{"formula": "Sc2BiIr4Ni", "sg": "P4/mmm", "xc": "ML-DFT-r2SCAN", "interband contribution to ε_2 at 5 eV": 12.3}
{"formula": "PtAg2O2", "sg": "Ima2, no. 46", "xc": "ML-DFT-r2SCAN", "electronic polarizability α_e [Å³ per formula unit]": 12.0}
{"formula": "AgRa2O2F", "sg": "R-3m, no. 166", "xc": "ML-r²SCAN shifted to the HSE06 gap", "estimated absorption edge offset above E_g [eV]": 0.309}
{"formula": "Sr12Mn3In2Ga12O38", "sg": "P-3", "xc": "ML-r²SCAN+U shifted to the HSE06 gap", "refractive index n (λ = 589 nm)": 1.97}
{"formula": "In6PdSn", "sg": "P4/mmm, no. 123", "xc": "ML-DFT-r2SCAN", "B/G ratio": 5.20}
{"formula": "Al3ZnLa2", "sg": "P63/mmc, no. 194", "xc": "ML-DFT-r2SCAN", "C13 [GPa]": 42}
{"formula": "AlHg2AgS4", "sg": "I-42m, no. 121", "xc": "ML-r²SCAN+rVV10 and r²SCAN", "maximum thin-film energy harvesting figure of merit [GPa]": 5.01}
{"formula": "Rh5Ba2B4", "sg": "Fmmm, no. 69", "xc": "ML-DFT-r2SCAN", "spectral width of the hyperbolic regime [eV]": 0.000}
{"formula": "tetragonal CoSn2 (110)/layered LiNbO2 (0001)", "xc": "ML-r²SCAN+rVV10", "shortest interatomic distance across the interface [Å]": 2.76}
{"formula": "In4Pb2SeBr9", "sg": "P31m", "xc": "ML-r²SCAN+SOC", "conduction-band spin splitting [meV]": 50.2}
{"formula": "CrV3Ta3PaGe8", "sg": "Fm-3m, no. 225", "xc": "ML-DFT-r2SCAN", "minimum Drude plasma frequency over polarization directions [eV]": 1.88}
{"formula": "AsTeBr", "sg": "F-43m", "xc": "ML-r²SCAN+rVV10", "volumetric mass density [g/cc]": 5.19}